Machine-learning estimates, not calculations

- Fd-3m YIr2(100) on P4/nmm CaHBr(001): surrogate r2SCAN+rVV10 (remark: this method failed a lab check: work of separation) work of separation 0.5 J/m²
- RuAl(110) on ZrO2(−111) (baddeleyite structure): surrogate r2SCAN+rVV10 (remark: this method failed a lab check: a work of adhesion's change between two substrates) work of separation 1.53 J/m²
- tetragonal Nb5Si3 (100)/orthorhombic MgSiN2 (010) stack: surrogate r2SCAN+rVV10 (remark: this method failed a lab check: work of separation) work of separation 2.51 J/m²
- cubic V3Sn (100)/rhombohedral Al4C3 (0001) stack: surrogate r2SCAN+rVV10 (remark: this method failed a lab check: work of separation) work of separation 1.89 J/m²
- cubic LaSe (100)/cubic MgCu2 (111) stack: surrogate r2SCAN+rVV10 work of separation 1.7 J/m²
- Fm-3m ZrC(100) on I4/mmm In(001): surrogate r2SCAN+rVV10 work of separation 1.64 J/m²
- tetragonal MoSi2 (101)/cubic SrF2 (110) stack: surrogate r2SCAN+rVV10 (remark: this method failed a lab check: work of separation) work of separation 0.65 J/m²
- Fm-3m Co(100) on I-42m Zr3GeO8(001): surrogate r2SCAN+rVV10 (remark: this method failed a lab check: work of separation) work of separation 1.82 J/m²
- hexagonal InGaO3 (10-12)/cubic InSb (100) stack: surrogate r2SCAN+rVV10 work of separation 1.01 J/m²
- Fd-3m LiGa(111) on P63/mmc Nb2GaC(0001): surrogate r2SCAN+rVV10 work of separation 2.48 J/m²
- P6/mmm LaGa2(10-12) on R-3m PdCoO2(0001): surrogate r2SCAN+rVV10 work of separation 3.93 J/m²
- tetragonal LaOCl (001)/monoclinic Gd3BiO3 (100) stack: surrogate r2SCAN+rVV10 work of separation 0.5 J/m²
- hexagonal AlB2 (0001)/orthorhombic CoB (001) stack: surrogate r2SCAN+rVV10 work of separation 4.5 J/m²
- P63/mmc Ru2B3(10-12) on I41/amd HfSiO4(110): surrogate r2SCAN+rVV10 (remark: this method failed a lab check: work of separation) work of separation 1.19 J/m²
- P4/mmm TiAlN2(001) [rock salt (100)] on I-4 ZnAl2Te4(100): surrogate r2SCAN+rVV10 (remark: this method failed a lab check: work of separation) work of separation 0.67 J/m²
- hexagonal TaSi2 (0001)/tetragonal CuAu (101) stack: surrogate r2SCAN+rVV10 work of separation 3 J/m²
- tetragonal Ni3P (110)/tetragonal TaRu (101) stack: surrogate r2SCAN+rVV10 work of separation 3.85 J/m²
- rhombohedral Sb2Te2Se (0001)/cubic MnS (100) stack: surrogate r2SCAN+rVV10 work of separation 0.39 J/m²
- cubic Pd (111)/cubic PbF2 (111) stack: surrogate r2SCAN+rVV10 (remark: this method failed a lab check: work of separation) work of separation 0.8 J/m²
- CuZn (110) on ZrC (001): surrogate r2SCAN+rVV10 (remark: this method has passed no lab check, and failed one on pairs that react) work of separation 2.25 J/m²
- cubic NdHg (110)/cubic Pd (111) stack: surrogate r2SCAN+rVV10 work of separation 3.43 J/m²
- cubic Al (100)/rhombohedral TlBiS2 (10-14) stack: surrogate r2SCAN+rVV10 (remark: this method failed a lab check: work of separation) work of separation 0.9 J/m²
- hexagonal Ru7B3 (10-10)/tetragonal CaHBr (001) stack: surrogate r2SCAN+rVV10 (remark: this method failed a lab check: work of separation) work of separation 0.49 J/m²
- cubic ZnAl2O4 (100)/tetragonal ZrO2 (001) stack: surrogate r2SCAN+rVV10 work of separation 2.67 J/m²
- Pbcn W2C(101) on P6/mmm ThNi2(0001): surrogate r2SCAN+rVV10 work of separation 4.73 J/m²
- tetragonal CoPt (101)/orthorhombic FeAl6 (111) stack: surrogate r2SCAN+rVV10 work of separation 3.85 J/m²
- P-3m1 Zr5Te6(11-20) on Pnma Sr3SiO(001): surrogate r2SCAN+rVV10 (remark: this method failed a lab check: work of separation) work of separation 1.08 J/m²
- cubic Ac (111)/orthorhombic Cu2CdSiS4 (110) stack: surrogate r2SCAN+rVV10 (remark: this method failed a lab check: work of separation) work of separation 1.38 J/m²
- cubic CsHgF3 (100)/orthorhombic LaFeO3 (100) stack: surrogate r2SCAN+rVV10 work of separation 1.68 J/m²
- cubic InP (110)/cubic Rb2PbCl6 (110) stack: surrogate r2SCAN+rVV10 work of separation 0.82 J/m²
- monoclinic Ir4Si5 (001)/hexagonal Tl (0001) stack: surrogate r2SCAN+rVV10 work of separation 1.68 J/m²
- cubic MgAg (111)/hexagonal CdBr2 (0001) [4H polytype] stack: surrogate r2SCAN+rVV10 (remark: this method failed a lab check: work of separation) work of separation 0.33 J/m²